Rough figures, taken from calculations and perturbed at random.

The approximate r2SCAN+rVV10 with HSE06 band edges result for the conduction offset (film less substrate) of I-42d ZnSnP2(110) on F-43m ScPtSb(110) is -0.32 eV.
Approximate r2SCAN meta-GGA | interstitial B diffusion in rhombohedral LiTaO3 (R3c, #161, rhombohedral, 3+ charge state) | migration barrier (along [1 2 -1]) | about 1.06 eV
Method: approximate r2SCAN (VASP, on a learned potential's structure, cutoff ev: 450, mesh ang: 32, semicore: True); property: segregation energy per defect; structure: a Σ11(332) grain boundary in Mo with substitutional O at the loose site and substitutional S at the tight site; value: -1.75 eV.
The top of the highest hop in which the guest moves obtained with approximate r2SCAN meta-GGA for V(La)-mediated Sc(La) diffusion in trigonal La2O3 (P-3m1, #164, hexagonal, 3- charge state) is about 1.79 eV.
We report the approximate r2SCAN meta-GGA free energy of segregation to grain boundaries for W in Pd at 600 K as about -0.23 eV.
Applied to C incorporated on the Si sublattice next to an O self-interstitial in alpha-quartz SiO2 (remark: C_Si–O_i(-2) is lower with its parts further apart), approximate r2SCAN meta-GGA gives the binding energy (positive if they attract) (C_Si(0) + O_i(-2) → C_Si–O_i(-2)) as -0.09 eV.
Method: approximate r2SCAN meta-GGA; property: lowest energy found relative to the nearest pair (charge -2, 3.08 Å apart); structure: O incorporated on the N sublattice next to an Al-site vacancy in w-AlN; value: 1.59 eV.
For Cu as an interstitial at the interface of InAs on GaSb(001) (1.33×10¹⁴ per cm²), the approximate HSE06 hybrid DFT energy relative to the main interface site (as an interstitial, in the interior of GaSb) is 0.1 eV.
The segregation energy from the bulk obtained with approximate HSE06 with spin–orbit coupling for the Se dopant occupying Si site 4 in plane 2 of an amorphous Co0.50Si0.50 contact to Si (1 Co and 4 Si nearest neighbors, sample 2) is about -1.70 eV.
The approximate r2SCAN meta-GGA functional places the metastable transition level above valence band (+1/0) for a N-site vacancy next to H in an interstitial position in β-Si3N4 (remark: the host may rearrange around v_N–H_i(0)) at about 0.3 eV.
Evaluating the free energy of segregation to grain boundaries for Ti alloyed with Nb (T = 600 K) with approximate r2SCAN meta-GGA gives 0.00 eV.
This section concerns a Fe/AlN (0001) stack (remark: this method failed its lab check), whose hole barrier in approximate r2SCAN with HSE06 band edges is about 2.60 eV.
Modelling interstitial Al diffusion in cubic InP (F-43m, #216, zinc-blende, 3+ charge state) with approximate r2SCAN meta-GGA, one finds that the migration barrier (in all three dimensions) is 1.75 eV.
For the binding energy (positive if they attract) (between neutral defects) for N incorporated on the S sublattice next to Se incorporated on the S sublattice in 2H-MoS2, the approximate HSE06 hybrid DFT value is -0.20 eV.
What does approximate r2SCAN+rVV10 with HSE06 band edges give for the hole barrier from the lower sheet into the upper of a WSeTe/In2Se3-oct van der Waals heterostructure (remark: unreliable, as it has next to no gap; this method failed a lab check: barrier for holes)? about -1.64 eV.
Q: What is the approximate HSE06 hybrid DFT transition level above valence band (+1/0) for vanadium incorporated on the Si sublattice next to a Si-site vacancy in 4H-SiC (remark: vanadium_Si–v_Si(+1) can rearrange into a lower defect; vanadium_Si–v_Si(0) can rearrange into a lower defect; vanadium_Si–v_Si can rearrange into a lower defect)? A: 0.5 eV.
We consider Mg migration by the vacancy mechanism in Ta (Im-3m, bcc, on Ta's site, paired with a vacancy of Ta), for which the approximate r2SCAN meta-GGA activation energy of diffusion is about 3.8 eV.
